# Learned estimates of DFT results (not calculations)

Formula & Functional & Remark & Interface separation energy [J m-2] \\
\hline
orthorhombic CaPtO$_3$(001)/tetragonal SnO$_2$(100) interface, coincidence cell 3 & ML-r2SCAN+rVV10 & this method failed a lab check & 1.46 \\
monoclinic LiTa$_3$O$_8$(110)/monoclinic CuNbO$_3$(110) interface & ML-r2SCAN+rVV10 & this method failed a lab check & 1.25 \\
cubic RuAl(110)/cubic LaZn(110) interface & ML-r2SCAN+rVV10 & this method failed a lab check & 3.24 \\
cubic PtP$_2$(110)/hexagonal CdSe(11$\bar{2}$0) interface & ML-r2SCAN+rVV10 & this method failed a lab check & 0.94 \\
hexagonal WC(11$\bar{2}$0)/orthorhombic Ba$_3$P$_4$(010) interface & ML-r2SCAN+rVV10 & this method failed a lab check & 1.97 \\
cubic ThSe(100)/tetragonal AgAlS$_2$(101) interface, coincidence cell 2 & ML-r2SCAN+rVV10 & this method failed a lab check & 1.19 \\
orthorhombic ZnSiN$_2$(010)/monoclinic Ga$_2$Se$_3$(010) interface & ML-r2SCAN+rVV10 & this method failed a lab check & 1.09 \\
TiB(001) deposited on Rb2PtCl6(100) & ML-r2SCAN+rVV10 & this method failed a lab check & 1.05 \\
monoclinic MoO$_2$(010)/hexagonal LaBr$_3$(10$\bar{1}$0) interface & ML-r2SCAN+rVV10 & this method failed a lab check & 0.35 \\
cubic Ir(111)/cubic LaSb(100) interface & ML-r2SCAN+rVV10 & this method failed a lab check & 2.69 \\
cubic K$_2$SnCl$_6$(100)/cubic CsAu(110) interface & ML-r2SCAN+rVV10 & this method failed a lab check & 0.28 \\
R-3m As(0001) on P41212 TeO2(110) & ML-r2SCAN+rVV10 & this method failed a lab check & 0.25 \\
Fm-3m ScN(100) on Fm-3m PbS(100) & ML-r2SCAN+rVV10 & this method failed a lab check & 0.75 \\
cubic NaBr(110)/rhombohedral Cr$_2$O$_3$(01$\bar{1}$2) interface & ML-r2SCAN+rVV10 & this method failed a lab check & 0.59 \\
orthorhombic Co$_2$Si(100)/cubic AlP(100) interface & ML-r2SCAN+rVV10 & this method failed a lab check & 3.83 \\
tetragonal In(101)/cubic BeSe(100) interface, coincidence cell 2 & ML-r2SCAN+rVV10 & this method failed a lab check & 0.63 \\
Fm-3m AcH2(110) on Ama2 Sr2SnS4(100) & ML-r2SCAN+rVV10 & this method failed a lab check & 1.61 \\
P4/mmm MnAl(001) on F-43m ZnSe(110) & ML-r2SCAN+rVV10 & this method failed a lab check & 1.57 \\
cubic SiGe(110)/rhombohedral SrZrN$_2$(10$\bar{1}$4) interface & ML-r2SCAN+rVV10 & this method failed a lab check & 1.29 \\
Cmcm Ta3N5(001) on P63mc CdSe(10-10) & ML-r2SCAN+rVV10 & this method failed a lab check & 0.79 \\
tetragonal CuAl$_2$(101)/hexagonal Ta$_4$AlC$_3$(0001) interface & ML-r2SCAN+rVV10 & this method failed a lab check & 3.91 \\
tetragonal CuInTe$_2$(001)/cubic HfO$_2$(110) interface & ML-r2SCAN+rVV10 & this method failed a lab check & 0.51 \\
cubic CaO(100)/orthorhombic AlTaO$_4$(010) interface & ML-r2SCAN+rVV10 & this method failed a lab check & 1.39 \\
P-3m1 Ti2O(0001) on Fm-3m SnTe(110) & ML-r2SCAN+rVV10 & this method failed a lab check & 2.54 \\